Values estimated by a neural network for real and hypothetical materials

When Sc3RuPt2Sn3 (P-62m) is calculated with ML-r2SCAN meta-GGA, the electronic density of states at the Fermi level N(EF) is 0.352 per eV per atom.
When trigonal Nb₄Ge₃ (No. 162) is calculated with ML-r2SCAN meta-GGA, the luminous transmittance T_lum for a 10 nm thin film is 22.9 %.
We ran ML-r2SCAN meta-GGA on KV4N7 (Pnma) (at 300 K) and found that its median lifetime of heat-carrying phonons is 3.64 ps.
We ran ML-r2SCAN meta-GGA on cubic ThFe₄In (No. 216) and found that its imaginary dielectric function ε2 (interband only) at 5 eV is 9.6.